Approximate values: calculated results with some random noise added.

The approximate r2SCAN functional places the W_sep (unrelaxed) for the Zr3Hf/amorphous SiO2 interface (remark: a learned potential made the glass) at about 2.9 J/m^2.
For the Mg_Ga–O_As pair in zinc-blende AsGa, we find the approximate r2SCAN lowest total energy found for defects 4.7 Å apart minus that of the nearest pair in the 0 charge state to be 1.2 eV.
Within the approximate r²SCAN+rVV10 approximation, the work of separation for R-3c Ga2O3(0001) on R-3c CaCO3(0001) takes the value about 2.0 J/m^2.
As for Si0.5Ge0.5 contacted by amorphous Ti0.50(Si,Ge)0.50 (sample 10) with Ga in place of Ge at site 3 of plane 3 (neighboring atoms: 2 Ge, 2 Si), the segregation energy relative to the bulk with approximate HSE06 (VASP, unrelaxed) comes out at about -0.5 eV.
Estimated binding energy between a solute atom and a vacancy (positive if favourable) for vacancy-mediated Mo diffusion on the W sublattice in W (Im-3m, no. 229, bcc) (approximate r2SCAN): 0.02 eV.
Note on the In_Hf–Sn_Hf pair in m-HfO2: pairing energy for In_Hf^{0} + Sn_Hf^{0} → (In_Hf-Sn_Hf)^{0} (> 0 is attractive) with approximate PBE0 is about 0.4 eV.
At the approximate HSE06 level, the pairing energy for Ga_Zr^{1+} + Ge_Zr^{1+} → (Ga_Zr-Ge_Zr)^{2+} (> 0 is attractive) for the Ga_Zr–Ge_Zr pair in monoclinic O2Zr (P2_1/c, no. 14) (remark: the host may rearrange around Ga_Zr–Ge_Zr(+2); the host may rearrange around Ga_Zr(+1)) is about 0.26 eV.
The approximate r²SCAN (Ansatz, unrelaxed) value of the electron Schottky barrier shift ΔφBn for B for Ge in plane 3 (site 3, with 2 Ge and 2 Si as neighbours) at a contact of amorphous Ti0.50(Si,Ge)0.50 on Si0.5Ge0.5, sample 1 is 0.71 eV.
At the approximate r2SCAN level, the lowest total energy found for defects 4.54 Å apart minus that of the nearest pair in the -2 charge state for In on Hf's site next to Sc on Hf's site in monoclinic HfO2 (P21/c) is -0.23 eV.
System: vacancy-mediated Nb diffusion on the Ru sublattice in Ru (P6_3/mmc, no. 194, hcp); functional: approximate r2SCAN; activation energy for diffusion: about 4.95 eV.
This section concerns the Ti host with Re solute at T = 750 K, whose grain boundary segregation energy for the lowest-energy site in approximate r2SCAN is about -1.11 eV.
The metastable (0/1−) charge transition level above the VBM for the F_i–O_i pair in zinc-blende Si0.5Ge0.5 (F-43m, no. 216, alloy in an ordered configuration), according to approximate HSE06, is 0.1 eV.
When the C_B–C_N pair in c-BN is treated with approximate HSE06, the pairing energy for C_B^{1+} + C_N^{1-} → (C_B-C_N)^{0} (> 0 is attractive) is about 2.41 eV.
The approximate HSE06 functional places the interface segregation energy with respect to a bulk-like site in Si0.5Ge0.5 for P in place of Ge or Si at the interface of Si0.5Ge0.5 on Si(111) (1.95×10¹⁴ per cm²) (remark: the alloy is an ordered stand-in) at -0.05 eV.
